A machine-learned model estimated all of the following values to approximate the stated functional; they are not calculations or measurements. Some random noise has been added.

Our estimated HSE06 hybrid DFT estimate of the interstitial trapping energy (energy before capture minus energy after, neutral charge states throughout) for the Fe_i defect bound to a single TeV defect in diamond-cubic germanium is 3.2 eV.
The estimated r2SCAN meta-GGA functional places the bulk-to-interface transfer energy (dopant energy at the best interface site minus that in the semiconductor) for substitutional Bi placed at the VRh₃-on-SiGe(001) interface (remark: an idealized interface) at about -1.24 eV.
With estimated HSE06 hybrid DFT, the binding energy (> 0 is attractive) for neutral defects for interstitial Ru next to F substituting for Ge in zinc-blende Si$_{0.5}$Ge$_{0.5}$ (an ordered alloy) is 2.8 eV.
Based on estimated r2SCAN meta-GGA, the dopant segregation energy (best interface site relative to the semiconductor interior, negative if the interface is preferred) for an interface between Ag₃Sn (relaxed from COD 9011118) and Ge(001) containing an extra Cr atom between lattice sites (remark: an idealized interface) is estimated at -1.23 eV.
The estimated r2SCAN meta-GGA number for the segregation energy per atom (most stable interface position minus a position inside the semiconductor) of an interstitial Ta atom sitting between the HfIr₃ (relaxed from COD 1522740) film and the Si(001) surface (remark: an idealized interface) is -3.32 eV.
At the estimated HSE06 hybrid DFT level, the pair binding energy (neutral pair from neutral constituents, positive = bound) for the Hf-Bi pair (Hf<sub>Ge</sub>–Bi<sub>Ge</sub>) in zinc-blende GeSi (chemically ordered alloy) is 0.6 eV.
If you need the segregation energy (best interface site versus semiconductor bulk, negative values favour pile-up) for N on the Si sublattice at the interface of Er₃Si₅ on Si(110) (remark: an idealized interface), estimated r2SCAN meta-GGA gives -3.7 eV.
Based on estimated r2SCAN meta-GGA, the interfacial work of separation for rock salt-type LiF(110) covered first with Cl at 3.0 atoms per nm² and then with Nb(110) (remark: not checked against measurements) is estimated at 0.3 J m-2.
Estimated r2SCAN meta-GGA puts the separation energy per unit area (after relaxation, impurity kept on the side that minimizes the energy) for In(101) on TaN-terminated ε-Fe2N-type Ta₂N(112̄1) with a sheet density of 8.8e14 Si atoms per cm² between them (remark: not checked against measurements) at about 0.95 J m-2.
At the estimated r2SCAN meta-GGA level, the relaxed adhesion energy (work per area to split the interface, minimized over which surface keeps the impurity) for Au(111) on rock salt-type NaF(001) with Mn at 11.5 atoms per nm² trapped beneath the film (remark: not checked against measurements) is about 0.7 J m-2.
Within the estimated HSE06 hybrid DFT approximation, the complex binding energy for neutral defects (positive = bound) for Ti on Ge's site next to interstitial Pt in diamond-cubic Ge (Fd-3m) takes the value about 1.92 eV.
System: the Sr_{Ga}–Sn_{In} center in CuAu-type InGaAs2 (ordered alloy); functional: estimated HSE06 hybrid DFT; binding energy (positive if they attract) (between neutral defects): 1.28 eV.
For the interface segregation energy of one P atom in place of a host Si atom at the junction of HfRh and Si(001) (remark: an idealized interface), estimated r2SCAN meta-GGA yields -0.9 eV.
